# Machine-learning estimates (not first-principles results)

formula; symmetry; system; functional; remark; result
amorphous SiO2-Y2O3 (molar ratio 93:7); -; -; an ML model of a learned potential; -; dens. 2.52 g/cc
Mg5Ga2/diamond(111); -; -; ML-r2SCAN with HSE06 band edges; this method failed a lab check; φBn 4.22 eV
Sc2Sb/diamond(100); -; -; ML-r2SCAN with HSE06 band edges; this method failed a lab check; φBn 4.02 eV
SrCaHf2O6; Pmc2_1; -; ML-DFT-r2SCAN; -; ε(0) 30.4
C17H14YOP; P-1; -; ML-r2SCAN+rVV10; -; electron effective mass 5.3 mₑ
CaTi2O5; P-1; (0 1 -1) surface; ML-DFT-r2SCAN; -; ionization potential 6.70 eV
monolayer α-In2Se3 (octahedral In down) on Ag(111); -; -; ML-r2SCAN+rVV10; -; unrelaxed work of separation W_sep 0.87 J/m2
Cr14HfFe; Amm2; -; ML-DFT-r2SCAN; -; Drude plasma frequency 1.70 eV